Machine-learning estimates for possibly hypothetical materials (not calculations):

Sn(100) on Mo-ended Mo3Si(110) (A15 structure) by ML-r2SCAN+rVV10 (remark: this method failed a lab check) → work of separation 3.05 J/m²
Rh(001)/ZrO₂(1̄11) (baddeleyite type) by ML-r2SCAN+rVV10 (remark: this method failed a lab check) → work of separation 1.65 J/m²
TiAl(101) on B-ended ScB2(11−21) (aluminium diboride structure) by ML-r2SCAN+rVV10 (remark: this method failed a lab check) → work of separation 4.32 J/m²
Rh(001)/Al₂O₃(011̄2) (corundum type) by ML-r2SCAN+rVV10 (remark: this method failed a lab check) → work of separation 1.73 J/m²
K(110)/Al₂O₃(0001) (corundum type) by ML-r2SCAN+rVV10 (remark: this method failed a lab check) → work of separation 0.93 J/m²
Cu(001)/Ca-terminated orthorhombic perovskite-type CaSnO₃(010) by ML-r2SCAN+rVV10 (remark: this method failed a lab check) → work of separation 0.99 J/m²
W(110)/YB-terminated aluminium diboride-type YB₂(112̄1) by ML-r2SCAN+rVV10 (remark: this method failed a lab check) → work of separation 3.94 J/m²
Nb(110)/ζ-Fe2N-type W₂C(111) by ML-r2SCAN+rVV10 (remark: this method failed a lab check) → work of separation 4.40 J/m²
Cr(110)/anti-CdI2-type Ta₂C(0001) by ML-r2SCAN+rVV10 (remark: this method failed a lab check) → work of separation 5.08 J/m²
Pt(111)/ilmenite-type ZnTiO₃(101̄4) by ML-r2SCAN+rVV10 (remark: this method failed a lab check) → work of separation 1.22 J/m²
Rh(001) on B-ended TaB2(0001) (aluminium diboride structure) by ML-r2SCAN+rVV10 (remark: this method failed a lab check) → work of separation 5.01 J/m²
Zr(0001) on SnO2(110) (rutile structure) by ML-r2SCAN+rVV10 (remark: this method failed a lab check) → work of separation 4.50 J/m²
Au(111)/rock salt-type NbC(001) by ML-r2SCAN+rVV10 (remark: this method failed a lab check) → work of separation 1.81 J/m²
Ni(111) on Y2Si2O7(110) (thortveitite structure) by ML-r2SCAN+rVV10 (remark: this method failed a lab check) → work of separation 1.18 J/m²
Ta(110)/lithiophosphate-type Li₃PO₄(110) by ML-r2SCAN+rVV10 (remark: this method failed a lab check) → work of separation 0.74 J/m²
Ag(111)/β-YF3-type YF₃(111) by ML-r2SCAN+rVV10 (remark: this method failed a lab check) → work of separation 0.47 J/m²
Re(0001) on Al-ended Ti2AlN(0001) (211 MAX structure) by ML-r2SCAN+rVV10 (remark: this method failed a lab check) → work of separation 4.34 J/m²
Pt(001)/C-terminated antiperovskite-type Ti₃AlC(111) by ML-r2SCAN+rVV10 (remark: this method failed a lab check) → work of separation 5.45 J/m²
Cu₃Au(111)/BaO-terminated cubic perovskite-type BaZrO₃(001) by ML-r2SCAN+rVV10 (remark: this method failed a lab check) → work of separation 0.81 J/m²
K(110)/S-terminated 211 MAX-type Ti₂SC(0001) by ML-r2SCAN+rVV10 (remark: this method failed a lab check) → work of separation 1.39 J/m²
Tl(0001)/tugarinovite-type MoO₂(010) by ML-r2SCAN+rVV10 (remark: this method failed a lab check) → work of separation 0.64 J/m²
Pd(111)/Mo-terminated A15-type Mo₃Si(001) by ML-r2SCAN+rVV10 (remark: this method failed a lab check) → work of separation 4.35 J/m²
Zn(0001) on C(111) (diamond structure) by ML-r2SCAN+rVV10 (remark: this method failed a lab check) → work of separation 0.62 J/m²
Sr(111)/rock salt-type ZrN(001) by ML-r2SCAN+rVV10 (remark: this method failed a lab check) → work of separation 1.06 J/m²